* Mo6Cd2N (Fm-3m): ML-r2SCAN G 82 GPa